Rough figures, taken from calculations and perturbed at random

| Formula | Space group | System | Functional | Result |
|---|---|---|---|---|
| hexagonal BN | P63/mmc | Na_i migration, q = +1 | approximate DFT-HSE06 | migration barrier in the (0 0 1) plane 0.46 eV |
| TiO2 | P42/mnm | Ga migration by the interstitial mechanism, rutile, charge +3 | approximate DFT-HSE06 | migration energy along [0 0 1] 0.04 eV |
| polar orthorhombic HfO2 | Pca21 | Ag_i migration, q = 0, unpaired electrons: 1 | approximate DFT-r2SCAN | migration energy along [0 0 1] 0.67 eV |
| Al2O3 | C2/m | Ta migration by the interstitial mechanism, θ-phase, charge +2, unpaired electrons: 1 | approximate DFT-r2SCAN | migration energy along [0 0 1] 1.49 eV |